Machine-learning estimates for real and hypothetical materials:

ML-r2SCAN run on La3Mg3Al8Si4Ge6 (space group P-6m2) finished: E_coh per atom = 3.95 eV atom⁻¹
ML-r2SCAN+rVV10 run on C7H5BF2O3 (space group P21/c, #14) finished: E_coh per atom = 5.32 eV atom⁻¹
ML-r2SCAN run on Pr2InPd5La (space group P4/mmm, #123) finished: E_coh per atom = 4.74 eV atom⁻¹
ML-r2SCAN run on As4AgAu2 (space group I4/mmm) finished: E_coh per atom = 2.88 eV atom⁻¹
ML-r2SCAN run on Be6BPO4N4 (space group Pmn21, #31) finished: E_coh per atom = 6.02 eV atom⁻¹
ML-r2SCAN run on MgTa6Zn3Ga4Co8 (space group Cm) finished: E_coh per atom = 4.88 eV atom⁻¹
ML-r2SCAN run on PdNiMg4 (space group P4/mmm, #123) finished: E_coh per atom = 2.87 eV atom⁻¹
ML-r2SCAN run on Al2Cu2SrGe2 (space group R-3m, #166) finished: E_coh per atom = 3.83 eV atom⁻¹